Calculated results with some random noise added

approximate HSE gives a Sc–Cl defect pair (Sc_Zr–Cl_O) in monoclinic ZrO2 in P21/c a (2+/0) thermodynamic transition level above the valence band edge of 1.05 eV.

approximate HSE gives a Zn–N defect pair (Zn_Ga–N_O) in monoclinic Ga2O3 a (0/-) thermodynamic transition level above the valence band edge of 2.67 eV.

approximate HSE gives a Cu–Sn defect pair (Cu_i–Sn_Si) in quartz (SiO2) in P3221 (remark: the host may rearrange around Sn_Si–Cu_i(-1)) a (+/-) thermodynamic transition level above the valence band edge of 4.4 eV.

approximate HSE gives an arsenic–aluminum divacancy (V_As–V_Al) in AlAs a (2+/+) thermodynamic transition level above the valence band edge of 0.46 eV.